Machine-learning estimates, not calculations

Pm-3m MgAg(111) on Fd-3m LuIr2(111) | estimated r²SCAN+rVV10 | work of separation (WoS) 2.88 J m⁻²
cubic ScAl3(111) on orthorhombic CrB(021) | estimated r²SCAN+rVV10 | work of separation (WoS) 4.62 J m⁻²
cubic LaRh2(111) on Cu3Au-type HfIr3(100) | estimated r²SCAN+rVV10 | work of separation (WoS) 3.92 J m⁻²
Pnma Cr3C2(001) on Pnma Co2Si(100) | estimated r²SCAN+rVV10 | work of separation (WoS) 5.07 J m⁻²
Au(111) on a Zr-terminated SrZrO3(101) substrate | estimated r²SCAN+rVV10 (remark: this method failed a lab check: a work of adhesion's change between two substrates) | interfacial cleavage energy 1 J m⁻²
P63/mmc Tc(10-10) on P21212 Pd7Se4(010) | estimated r²SCAN+rVV10 | work of separation (WoS) 3.46 J m⁻²
orthorhombic Ti6Ge5(010) on monoclinic YNbO4(010) | estimated r²SCAN+rVV10 (remark: this method failed a lab check: work of separation) | work of separation (WoS) 1.15 J m⁻²
hexagonal La(0001) on monoclinic HfS3(001) | estimated r²SCAN+rVV10 (remark: this method failed a lab check: work of separation) | work of separation (WoS) 2.21 J m⁻²